ML estimates for real and hypothetical materials (not calculations):

When R-3c Al2O3(11-23) on R-3 Y6WO12(10-11) is calculated with ML-r²SCAN+rVV10 with HSE06 band edges, the band offset VBM(film) − VBM(substrate) is -0.5 eV.
When Cmce P(010) on P21/c ZrO2(111) is calculated with ML-r²SCAN+rVV10 with HSE06 band edges, the band offset VBM(film) − VBM(substrate) is 3.3 eV.
When α-NdB$_3$O$_6$ (10$\bar{1}$) on a monoclinic BiSe$_2$ (100) substrate is calculated with ML-r²SCAN+rVV10 with HSE06 band edges (remark: 4f levels left out), the band offset VBM(film) − VBM(substrate) is -2.4 eV.
We ran ML-r²SCAN+rVV10 with HSE06 band edges on P4/nmm AgLaOS(001) on P41212 SiO2(101), fit 3 and found that its band offset VBM(film) − VBM(substrate) is 3.6 eV.
We ran ML-r²SCAN+rVV10 with HSE06 band edges on Cmcm InBr(010) on P-43m Cu3VS4(110) and found that its band offset VBM(film) − VBM(substrate) is 0.3 eV.
We ran ML-r²SCAN+rVV10 with HSE06 band edges on tetragonal PbTiO$_3$ (210) on a rhombohedral CuRhO$_2$ (01$\bar{1}$2) substrate and found that its band offset VBM(film) − VBM(substrate) is -0.7 eV.
When F-43m GaAs(110) on C2/c Nb2O5(100) is calculated with ML-r²SCAN+rVV10 with HSE06 band edges, the band offset VBM(film) − VBM(substrate) is 3.4 eV.
When hexagonal SrAgP (0001) on a rhombohedral Al$_2$O$_3$ (0001) substrate is calculated with ML-r²SCAN+rVV10 with HSE06 band edges, the band offset VBM(film) − VBM(substrate) is 5.3 eV.
We ran ML-r²SCAN+rVV10 with HSE06 band edges on Fm-3m NaCl(100) on I-4 ZnGa2S4(100) and found that its band offset VBM(film) − VBM(substrate) is 0.3 eV.
When cubic NaCl (100) on a tetragonal Cu$_2$ZnSiTe$_4$ (001) substrate is calculated with ML-r²SCAN+rVV10 with HSE06 band edges, the band offset VBM(film) − VBM(substrate) is -3.6 eV.
We ran ML-r²SCAN+rVV10 with HSE06 band edges on tetragonal BaHfN$_2$ (001) on a rhombohedral LiRhO$_2$ (10$\bar{1}$4) substrate and found that its band offset VBM(film) − VBM(substrate) is 0.4 eV.
When rhombohedral BiAlO$_3$ (11$\bar{2}$0) on a rock-salt LuN (100) substrate is calculated with ML-r²SCAN+rVV10 with HSE06 band edges, the band offset VBM(film) − VBM(substrate) is -2.3 eV.
When palmierite-type Ba$_3$V$_2$O$_8$ (0001) on a PbFCl-type BaHBr (001) substrate is calculated with ML-r²SCAN+rVV10 with HSE06 band edges, the band offset VBM(film) − VBM(substrate) is 0.6 eV.
When hexagonal Al$_5$C$_3$N (0001) on a monoclinic SrAl$_4$O$_7$ (110) substrate is calculated with ML-r²SCAN+rVV10 with HSE06 band edges, the band offset VBM(film) − VBM(substrate) is 2.6 eV.
When rhombohedral GeSb$_2$Te$_4$ (0001) on an InSe (0001) (P$\bar{6}$m2) substrate is calculated with ML-r²SCAN+rVV10 with HSE06 band edges, the band offset VBM(film) − VBM(substrate) is 0.9 eV.
When cubic LaP (100) on a tetragonal ZrO$_2$ (101) substrate is calculated with ML-r²SCAN+rVV10 with HSE06 band edges, the band offset VBM(film) − VBM(substrate) is 3.8 eV.